Values estimated by a neural network for possibly hypothetical materials (not first-principles results)

Compound & Symmetry & System & Method & Remark & Result \\
\hline
barium strontium iridium silicide (BaSrIrSi) & R3m, No. 160 & - & ML-r2SCAN+rVV10 & - & bulk modulus 29 GPa \\
amorphous Al52Si48 oxynitride with 22% N & - & - & ML-r²SCAN & a learned potential made the glass & predicted band gap including tail states 3.6 eV \\
a-SiO$_2$/a-HfO$_2$ heterostructure with a ternary oxide interlayer of 75 cation% Lu and 25 cation% Y & - & - & ML-r²SCAN & a learned potential made the glass; this method failed a lab check; the HfO2 is largely crystalline & V$_{th}$ shift -0.27 V \\
TiMo2Ge2C2 & P63/mmc & (0001) surface & an ML model of the study of adsorption in HSE06+D4 (starting from r2SCAN's structures) & - & energy change on hydrogen adsorption using the HSE06 hybrid functional with Grimme's D4 dispersion -0.6 eV \\
Ta$_3$Ir$_{12}$Sn$_2$ intermetallic & Amm2, No. 38 & - & ML-r²SCAN & - & shear modulus μ 143 GPa \\
BaGaPO & P-3, No. 147 & - & ML-r2SCAN+U & - & electron band mass 0.4 m₀ \\
α-Ga$_2$O$_3$(0001)–CoGa interface & - & - & ML-r²SCAN & - & specific interfacial energy 1.2 J/m² \\
Cr$_3$Ru–a-HfO$_2$ interface & - & - & ML-r²SCAN & a learned potential made the glass; this method failed a lab check & effective work function 4.0 eV \\
CuZn(110)/TaB(101) interface & - & - & ML-r2SCAN+rVV10 & this method failed a lab check & separation work 3.3 J/m² \\
cubic TiC(100)/tetragonal MgTa$_2$O$_6$(101) Schottky contact & - & - & ML-r2SCAN+rVV10 with HSE06 band edges & this method failed a lab check & φ$_{Bn}$ 1.2 eV \\
interface between a-Mg$_{0.8}$Ta$_{0.2}$O$_{1.3}$ and SiGe$_3$ & - & - & ML-r2SCAN with hybrid band edges & a learned potential made the glass; this method failed a lab check & conduction-band offset ΔE$_c$ (insulator relative to the semiconductor) 2.3 eV \\
Cd$_2$SiAs$_4$ & Pnma, No. 62 & - & ML-r²SCAN & - & heat of formation -0.1 eV atom⁻¹ \\
Al$_{0.625}$Ga$_{0.375}$As/In$_{0.5}$Ga$_{0.5}$P heterostructure, (001) orientation, at the in-plane lattice constant of GaAs & - & - & ML-HSE06 + spin-orbit coupling & this method failed a lab check & CBM of the second layer relative to the first layer -0.1 eV \\
PSiAlON glass (25.2 at.% P, 7 at.% Si, 2.8 at.% Al, 32.5 at.% O and 32.5 at.% N) & - & - & ML-r²SCAN & a learned potential made the glass & ε$_s$ 6.5 \\
scandium zirconium nitride (Sc$_2$ZrN$_3$) & P-3m1, No. 164 & - & ML-r²SCAN & - & bulk modulus 230 GPa \\
cerium neptunium oxide (Ce$_2$NpO$_6$) & P-3m1, No. 164 & - & ML-HSE06 & - & predicted energy gap 2.0 eV \\
InAlAs$_2$(001)–Pt$_2$Sn$_3$ interface & - & - & ML-r²SCAN & - & specific interfacial energy 0.8 J/m² \\
zirconium tetrafluoride & I4$_1$/amd, No. 141 & - & ML-r²SCAN & - & heat of formation -3.9 eV atom⁻¹ \\
La0.5Bi0.5GaO3/PbHf0.5Ge0.5O3 on SrHf0.25Ti0.75O3(001) & - & - & an ML model of a dielectric-dependent hybrid + spin-orbit coupling & this method failed a lab check & CBM of the second layer relative to the first layer -0.6 eV \\
Rb$_6$Ge$_3$Te$_{12}$P$_4$Se$_4$ & I-42m, No. 121 & - & ML-r2SCAN+rVV10 & - & electron band mass 0.6 m₀ \\
Fd-3m ZnCr2O4(100) on Pbca PdSe2(001) & - & - & ML-r2SCAN+rVV10 with HSE06 band edges & - & VBM of the film relative to the substrate -2.1 eV \\
Pb$_3$Y–a-Al$_2$O$_3$ interface, with 7 interfacial O atoms per nm² & - & - & ML-r²SCAN & a learned potential made the glass & work of separation W$_{sep}$ without relaxation 3.1 J/m² \\
barium bismuth manganese sulfide (BaBi$_2$MnS$_5$) & C2/m, No. 12 & (201) surface, from the bulk band edges & ML-r²SCAN & - & valence band maximum below the vacuum level 4.8 eV \\
Ge/In$_{0.0625}$Al$_{0.25}$Ga$_{0.6875}$As$_{0.75}$P$_{0.25}$ heterostructure, (001) orientation, at the in-plane lattice constant of InP & - & - & ML-HSE06 + spin-orbit coupling & this method failed a lab check & CBM of the second layer relative to the first layer 0.4 eV \\